# ML estimates for possibly hypothetical materials

With ML-r2SCAN shifted to the HSE06 gap, we obtain for monoclinic Pr₂SiO₄Te an ideal PCE at 0.5 μm absorber thickness (direct transitions only) of 6 %. With ML-r2SCAN meta-GGA, we obtain for Y8Sc3Zn4Pd6Pt4 in I-42m a total solar absorptance of an opaque surface of 42 %. Calculations on Zr2VZn3 in P63/mmc with ML-DFT (PBEsol) yield a lowest energy among non-FM spin configurations, referenced to FM of -1 meV per magnetic atom. Calculations on the Cu(001)–BeO(112̄0) interface with ML-r2SCAN+rVV10 yield an interface distance d_int of 2.2 Å. Calculations on CaMgNiF6 in P42nm with ML-r2SCAN+U and HSE06 yield a max. thickness-mode k² of 0.1 %. Calculations on La3Al3Zn in Cmcm with ML-r2SCAN meta-GGA yield a Q_LSP (−ε′/ε″) at 633 nm of 0.1. With ML-r2SCAN meta-GGA, we obtain for Y₂Ni₂RhIr₂B₄ in Fmmm, no. 69 an interband imaginary permittivity ε″ at 5 eV of 9. Calculations on intermetallic ZnCoIn₂ in Cmcm, no. 63 with ML-r2SCAN meta-GGA yield an asymptotic Curie temperature of 139 K. Calculations on Lu₂Tl₂PS₃ in C2/m, no. 12 with ML-r2SCAN+rVV10 shifted to the HSE06 gap yield a photon energy at which the direct absorption coefficient reaches 10 μm⁻¹ of 2.4 eV. Calculations on Ti₆Mn₂Al₁₁Os₂Ru₂₇ in P4/mmm, no. 123 with ML-r2SCAN meta-GGA yield a figure of merit ρλ along the optimal transport axis of 12 ×10⁻¹⁶ Ω m². With ML-r2SCAN+rVV10 and r2SCAN, we obtain for the cobalt aluminum telluride CoAl₅Te₈ in P4̄2m, no. 111 an elastic constant C12 of 28 GPa. With ML-r2SCAN meta-GGA, we obtain for intermetallic Mg₂Pt₅Y in Pbam, no. 55 a real part of the dielectric constant at a wavelength of 633 nm of -4.